Estimates, from a fitted model

Columns: ML-estimated refractive index; ML-estimated heat conductivity [W/(cm K)]
La3Ga5O12 is 1.9 0.0462
Al$_{5}$Sc$_{3}$O$_{12}$ is 1.9 0.108
Ba$_{6}$CaGa$_{2}$Si$_{4}$O$_{18}$ is 1.8 0.0190
FeBrF is 1.8 0.0250
Tl$_{2}$BaSe$_{2}$O$_{14}$H$_{12}$ is 1.6 0.0077
Na$_{6}$Se$_{2}$BrO$_{8}$F is 1.5 0.0133
K$_{2}$Co$_{2}$Te$_{3}$O$_{12}$ is 1.8 0.0281
SI is 2.5 0.0142
BaHg$_{2}$Cl$_{2}$O$_{2}$ is 2.0 0.0082
LiCAsO (space group R3m, No. 160) is 2.0 0.0468
Zn7Si3S12F2 is 2.2 0.0168
Rb5Hg3F11 is 1.5 0.0115
K$_{7}$SrY$_{2}$B$_{15}$S$_{30}$ is 2.0 0.0159
Li3B2Ag3F12 is 1.4 0.0082
Sr$_{0.175}$Cd$_{0.273}$Sn$_{0.011}$Pb$_{0.541}$F$_{2}$ is 1.7 0.0069
CoH$_{2}$RuSeO$_{7}$ is 2.0 0.0219